ML estimates for possibly hypothetical materials

When Al0.6875Ga0.3125As/Al0.125Ga0.875P on In0.0625Ga0.9375As(001) is calculated with ML-HSE06+SOC (remark: this method failed a lab check), the electron barrier from the first layer into the second is -0.29 eV.